# Estimates from a network trained on simulations for real and hypothetical materials

## Fm-3m Ca(111) on R3m ZrCl2(0001)
ML-r²SCAN+rVV10 results
remark: this method failed a lab check
separation work: 0.4 J/m^2

## Co<sub>2</sub>Ni(GaF<sub>4</sub>)<sub>2</sub>F<sub>6</sub> (space group No. 147)
ML-r²SCAN+rVV10 results
bulk modulus: 56 GPa

## Pb(111) deposited on Al-terminated LiAlO<sub>2</sub>(101)
ML-r²SCAN+rVV10 with HSE06 band edges results
E<sub>c</sub> − E<sub>F</sub> at the interface: 2.9 eV

## Si(100) contacted by Hf<sub>2</sub>Pd
ML-r²SCAN with HSE06 band edges results
remark: this method failed a lab check
E<sub>c</sub> − E<sub>F</sub> at the interface: 0.3 eV

## 6H-SiC(000-1) contacted by Rh<sub>2</sub>Sb
ML-r²SCAN with HSE06 band edges results
remark: this method failed a lab check
E<sub>c</sub> − E<sub>F</sub> at the interface: 1.0 eV

## ZrTiAcN (space group I4/mmm), neutral N vacancy, N-rich
ML-r²SCAN results
ΔE<sub>f</sub>: 4.3 eV

## 60.3ZrO2–27.9HfO2–11.7Y2O3 glass (mol%)
ML-r²SCAN+rVV10 results
remark: a learned potential made the glass
Young's modulus: 137 GPa

## GaN(10-10) contacted by TaB<sub>2</sub>
ML-r²SCAN results
interfacial energy: 1.5 J/m^2

## MgCr2Se4 (space group Fd-3m), (111) surface
ML-r²SCAN results
specific surface energy: 0.8 J/m^2

## Ni(111) contact to SnSe monolayer
ML-r²SCAN+rVV10 results
unrelaxed work of adhesion: 1.7 J/m^2

## tungsten cobalt arsenide (W<sub>2</sub>CoAs<sub>2</sub>) (space group No. 71), (001)-oriented surface
ML-r²SCAN results
WF: 4.6 eV

## SrZr<sub>2</sub>PtAl<sub>3</sub>Ge<sub>2</sub> (space group No. 38)
ML-r²SCAN results
plasma frequency: 2.8 eV

## lithium hafnium telluride (Li<sub>2</sub>HfTe<sub>3</sub>) (space group No. 148), (2-1-13)-oriented surface
an ML model of the study of adsorption in HSE06 (starting from r²SCAN+rVV10's structures) results
ΔE<sub>ads</sub>(CO) at the HSE06 level: -0.6 eV

## barium lanthanum sulfide (BaLa<sub>2</sub>S<sub>4</sub>) (space group No. 2)
ML-r²SCAN and r²SCAN+rVV10 results
static ε<sub>r</sub>: 16

## cesium rubidium selenide (CsRbSe) (space group No. 129)
ML-r²SCAN+rVV10 results
formation energy: -1.3 eV atom⁻¹

## cubic CsCl(100) deposited on tetragonal CuGaS<sub>2</sub>(103)
ML-r²SCAN+rVV10 results
remark: this method failed a lab check
separation work: 0.4 J/m^2

## Hg2AsBr (space group Pmma)
ML-r²SCAN+rVV10 results
estimated energy gap: 0.6 eV

## GaP/GaAs heterojunction on AlP(001)
ML-HSE06+SOC results
remark: this method failed a lab check
valence band offset of GaP with respect to GaAs: -0.7 eV

## ScS (space group P-6m2), (11-20) surface
ML-r²SCAN results
specific surface energy: 1.1 J/m^2

## V-W-Pb compound V<sub>2</sub>WPb<sub>3</sub> (space group No. 26)
ML-r²SCAN results
estimated energy gap: 0.0 eV

## chalcopyrite-type ZnSnSb<sub>2</sub>(110) deposited on tetragonal MnO<sub>2</sub>(110)
ML-r²SCAN+rVV10 with HSE06 band edges results
valence band offset of ZnSnSb<sub>2</sub> with respect to MnO<sub>2</sub>: 1.5 eV

## Ni(001) deposited on BaO-terminated BaSnO<sub>3</sub>(001)
ML-r²SCAN+rVV10 with HSE06 band edges results
E<sub>c</sub> − E<sub>F</sub> at the interface: -0.3 eV

## Ag4ZnAl (space group Cmmm)
ML-r²SCAN results
plasma frequency: 8.3 eV

## thallium manganese zirconium fluoride (TlMnZrF<sub>7</sub>) (space group No. 63)
ML-r²SCAN+U and HSE06 results
high-frequency dielectric constant ε<sub>∞</sub>: 2.5

## ordered ZnTe<sub>0.25</sub>S<sub>0.75</sub> (space group No. 5), diffusion of interstitial S, path: the easiest
ML-r²SCAN+rVV10 on a learned potential's paths results
E<sub>m</sub>: 0.5 eV

## Sn(100) deposited on YB<sub>6</sub>(111)
ML-r²SCAN+rVV10 results
remark: this method failed a lab check
ideal work of separation (W<sub>sep</sub>): 0.9 J/m^2

## Zn2(TeO3)I2 (space group Pccn), Zn migration by the interstitial mechanism, charge: 2, path: the easiest
ML-r²SCAN+rVV10 on a learned potential's paths results
E<sub>m</sub>: 0.6 eV

## K3VO3Se (space group R3c)
ML-HSE results
high-frequency dielectric constant ε<sub>∞</sub>: 2.9

## C<sub>4</sub>H<sub>14</sub>MnSn<sub>8</sub>O<sub>6</sub> (space group No. 2)
ML-r²SCAN+rVV10 results
remark: without LO-TO splitting
highest phonon wavenumber at q = 0 (without LO–TO splitting): 3268 cm^-1

## SiGe(110) contacted by V<sub>3</sub>Si
ML-r²SCAN with HSE06 band edges results
remark: this method failed a lab check
E<sub>c</sub> − E<sub>F</sub> at the interface: 0.6 eV

## Mg<sub>37</sub>Ge<sub>28</sub>Si<sub>35</sub> glass (at.%)
ML-r²SCAN with HSE06's shift results
remark: a learned potential made the glass; this method failed a lab check
estimated Tauc gap energy E<sub>T</sub>: 1.5 eV

## Ta in the W matrix (T = 850 K)
ML-r²SCAN results
Gibbs free energy of grain boundary segregation: -0.2 eV